According to ML-HSE06+SOC, the interface of Al0.125In0.875As0.5625P0.4375 with In0.5Ga0.5P, coherently strained to (110)-oriented GaAs (remark: this method failed a lab check) has a CBO (In0.5Ga0.5P relative to Al0.125In0.875As0.5625P0.4375) of 0.39 eV. At the ML-HSE06+SOC level, the interface of Zn0.375Cd0.625Se with In0.5Al0.5P, coherently strained to (001)-oriented Zn0.625Cd0.375Se (remark: this method failed a lab check) shows a CBO (In0.5Al0.5P relative to Zn0.375Cd0.625Se) of 0.58 eV. At the ML-HSE06+SOC level, the interface of In0.1875Al0.8125As0.5625Sb0.4375 with InAs0.75P0.25, coherently strained to (001)-oriented InAs (remark: this method failed a lab check) shows a CBO (InAs0.75P0.25 relative to In0.1875Al0.8125As0.5625Sb0.4375) of -1.05 eV. According to ML-HSE06+SOC, the interface of Ge0.96875Sn0.03125 with Al0.125Ga0.875As, coherently strained to (001)-oriented GaAs (remark: this method failed a lab check) has a CBO (Al0.125Ga0.875As relative to Ge0.96875Sn0.03125) of 0.11 eV. At the ML-HSE06+SOC level, the interface of AlAs0.25P0.75 with In0.125Al0.875As0.9375Sb0.0625, coherently strained to (001)-oriented GaP (remark: this method failed a lab check) shows a CBO (In0.125Al0.875As0.9375Sb0.0625 relative to AlAs0.25P0.75) of 0.04 eV. At the ML-HSE06+SOC level, In0.5Al0.375Ga0.125P/Al0.5625Ga0.4375As on GaAs(001) (remark: this method failed a lab check) shows a CBO (Al0.5625Ga0.4375As relative to In0.5Al0.375Ga0.125P) of 0.15 eV. According to ML-HSE06+SOC, the interface of In0.5625Al0.125Ga0.3125As with In0.0625Al0.9375As0.75P0.25, coherently strained to (001)-oriented InP (remark: this method failed a lab check) has a CBO (In0.0625Al0.9375As0.75P0.25 relative to In0.5625Al0.125Ga0.3125As) of 0.46 eV. At the ML-HSE06+SOC level, the interface of Ge with Si0.9375Sn0.0625, coherently strained to (110)-oriented InP (remark: this method failed a lab check) shows a CBO (Si0.9375Sn0.0625 relative to Ge) of -0.04 eV.